Read every value below as a machine-learned estimate of what the stated method would give, not as a calculation or measurement. Some random noise has been added.

Using surrogate r2SCAN+rVV10, we find that the relaxed film-substrate work of separation for Sn(100)/Al-terminated V2AlC(0001) (211 MAX structure) with Cl at a dose of 1.2e15 cm^-2 between film and substrate (remark: this method has passed no lab check, and failed one on pairs that react) is 0.93 J m⁻².
With exchange and correlation described by surrogate HSE06, the binding energy of the complex (neutral defects, positive = bound) for the Al–Pt complex (Al_Si–Pt_Ge) in zinc-blende SiGe (F-43m, atomically ordered alloy) is -0.1 eV.
Based on surrogate r2SCAN, the separation energy per unit area (after relaxation, impurity kept on the side that minimizes the energy) for Pt(111) bonded to Ta3N5(110) (pseudobrookite structure) with H at a dose of 1.2e15 cm^-2 in between (remark: not checked against measurements) is estimated at 0.6 J m⁻².
When a vacancy of O next to vanadium on Hf's site in HfSiO4 (I41/amd) is treated with surrogate HSE06, the E_b (neutral defects, positive means attraction) is 1.1 eV.
Here the binding energy (positive if they attract) (between neutral defects) for Ba on Ge's site next to Zn on Si's site in zinc-blende SiGe (F-43m, an ordered alloy) is given by surrogate HSE06 as 1.84 eV.
Surrogate r2SCAN puts the relaxed work of separation (cost per unit area of detaching the film, with the impurity on the more favourable face) for a layer of In(101) on a substrate of LaGaO3(120) (orthorhombic perovskite structure) with 13.5 atoms of F per square nanometre sandwiched between them (remark: not checked against measurements) at about 1.4 J m⁻².
[surrogate r2SCAN+rVV10] The work of separation (relaxed separated slabs minus the joined interface, per unit area, with the impurity on its preferred side) for Ir(111) in contact with Al-terminated Ti3AlC2(0001) (312 MAX structure) across an interface containing 1.1e15 atoms/cm² of O (remark: this method has passed no lab check, and failed one on pairs that react) is 3.4 J m⁻².
Surrogate HSE06 predicts the E$_{bind}$ (neutral defects, > 0 is attractive) for the $\mathrm{Cr_{Si}}$-$\mathrm{Ru_{i}}$ complex in diamond cubic silicon to be about 2.6 eV.
The value we adopt for the surrogate HSE06 interstitial-to-cluster binding energy of the complex formed when the Ag interstitial joins the Zn4V cluster in Ge (remark: all defects neutral) is 3.04 eV.
In this work, the binding energy (positive if they attract) (between neutral defects) for substitutional Ca neighboring substitutional Sn in α-Ge at the surrogate HSE06 level is 0.4 eV.
The table lists the surrogate r2SCAN interface segregation energy (lowest-energy interface site minus semiconductor bulk site) for interstitial Na at the interface of Si(001) with an overlayer of Er (remark: an idealized interface) as -1.4 eV.
When an interface between Cr and Si(001) containing interstitial Au (remark: an idealized interface) is treated with surrogate r2SCAN, the segregation energy (negative when the best interface site is more stable than a site inside the semiconductor) is -3.1 eV.
In surrogate r2SCAN, the dopant segregation energy associated with a substitutional Te atom at the interface of Si(001) with an overlayer of ScGa2 (remark: an idealized interface) is -1.3 eV.
Surrogate r2SCAN+rVV10 | Ce(111) deposited over F at 0.88 monolayer coverage on MoB(110) (α-MoB structure) (remark: this method has passed no lab check, and failed one on pairs that react) | relaxed film-substrate work of separation | 2.5 J m⁻²
For Ir(001) on LaAlO3(11-20) (rhombohedral perovskite structure) with 0.25 ML of H between them (remark: this method failed a lab check: a work of adhesion's change between two substrates), the relaxed work of adhesion expected from surrogate r2SCAN+rVV10 is 1.4 J m⁻².
Using surrogate HSE06, we find that the binding energy (positive if they attract) (between neutral defects) for a complex of strontium on a lattice site and strontium on a lattice site in diamond cubic Si (Fd-3m) is about 2.2 eV.
